ML estimates for known or invented materials

tetragonal Np2CaGeC (No. 123) by ML-r2SCAN+rVV10 -> bulk modulus 78 GPa